A fitted model's guesses (not simulated directly)

When BaRa3La2Sb2O12 (space group P21) is calculated with ML-r2SCAN shifted to the HSE06 gap, the direct absorption edge (α = 10 μm⁻¹) is 6.18 eV.
When CuBaNaF6 (space group P312) is calculated with ML-r2SCAN shifted to the HSE06 gap, the direct absorption edge (α = 10 μm⁻¹) is 4.60 eV.
We ran ML-r2SCAN shifted to the HSE06 gap on SrKRb2F5 (space group P4/mmm) and found that its direct absorption edge (α = 10 μm⁻¹) is 8.90 eV.
We ran ML-r2SCAN shifted to the HSE06 gap on Sc2BaSe4 (space group Cmcm) and found that its direct absorption edge (α = 10 μm⁻¹) is 2.75 eV.
We ran ML-r2SCAN+rVV10 shifted to the HSE06 gap on CH5MnO4V (space group P-1) and found that its direct absorption edge (α = 10 μm⁻¹) is 4.25 eV.
We ran ML-r2SCAN shifted to the HSE06 gap on UY3Ac3O12 (space group R-3) and found that its direct absorption edge (α = 10 μm⁻¹) is 4.81 eV.
We ran ML-r2SCAN shifted to the HSE06 gap on NbNp2Li3N6 (space group P-1) and found that its direct absorption edge (α = 10 μm⁻¹) is 1.85 eV.
We ran ML-r2SCAN shifted to the HSE06 gap on K2PbCaF6 (space group P-3m1) and found that its direct absorption edge (α = 10 μm⁻¹) is 6.40 eV.
We ran ML-r2SCAN+U shifted to the HSE06 gap on ZnVO7Se2 (space group P2_1/c) and found that its direct absorption edge (α = 10 μm⁻¹) is 5.53 eV.
We ran ML-r2SCAN+U shifted to the HSE06 gap on Nb2CaHgO8 (space group P-1) and found that its direct absorption edge (α = 10 μm⁻¹) is 3.91 eV.
When Li2FrF3 (space group I4/mmm) is calculated with ML-r2SCAN shifted to the HSE06 gap, the direct absorption edge (α = 10 μm⁻¹) is 9.07 eV.
We ran ML-r2SCAN+rVV10 shifted to the HSE06 gap on CdCaH4S2Cl4 (space group Cmc2_1) and found that its direct absorption edge (α = 10 μm⁻¹) is 5.71 eV.
We ran ML-r2SCAN+rVV10 shifted to the HSE06 gap on Li4Ba4I9Cl3 (space group C2/m) and found that its direct absorption edge (α = 10 μm⁻¹) is 5.52 eV.
When OH8MgN (space group C2/c) is calculated with ML-r2SCAN+rVV10 shifted to the HSE06 gap, the direct absorption edge (α = 10 μm⁻¹) is 6.85 eV.
When Rb2SiO3 (space group P6_3/m) is calculated with ML-r2SCAN+rVV10 shifted to the HSE06 gap, the direct absorption edge (α = 10 μm⁻¹) is 7.37 eV.
We ran ML-r2SCAN+U shifted to the HSE06 gap on MoRb2F5 (space group C2/c) and found that its direct absorption edge (α = 10 μm⁻¹) is 7.34 eV.
When HgTl2Br8 (space group C2/m) is calculated with ML-r2SCAN+rVV10 shifted to the HSE06 gap, the direct absorption edge (α = 10 μm⁻¹) is 2.84 eV.
We ran ML-r2SCAN+rVV10 shifted to the HSE06 gap on AlNH3PO4 (space group P3) and found that its direct absorption edge (α = 10 μm⁻¹) is 9.08 eV.
When InTlRb2Cl6 (space group P2_1/c) is calculated with ML-r2SCAN+rVV10 shifted to the HSE06 gap, the direct absorption edge (α = 10 μm⁻¹) is 4.48 eV.
When MgSbO2Cl (space group P2_1/m) is calculated with ML-r2SCAN+rVV10 shifted to the HSE06 gap, the direct absorption edge (α = 10 μm⁻¹) is 5.09 eV.
We ran ML-r2SCAN+U shifted to the HSE06 gap on Ta2PbBa3O9 (space group P-3m1) and found that its direct absorption edge (α = 10 μm⁻¹) is 4.45 eV.
We ran ML-r2SCAN shifted to the HSE06 gap with spin–orbit coupling on NaRbTeF6 (space group P312) and found that its direct absorption edge (α = 10 μm⁻¹) is 5.16 eV.
When HgAlSe4C4N4 (space group I-4) is calculated with ML-r2SCAN shifted to the HSE06 gap, the direct absorption edge (α = 10 μm⁻¹) is 3.04 eV.
When OsBi2NiO6 (space group R3) is calculated with ML-r2SCAN shifted to the HSE06 gap with spin–orbit coupling, the direct absorption edge (α = 10 μm⁻¹) is 1.79 eV.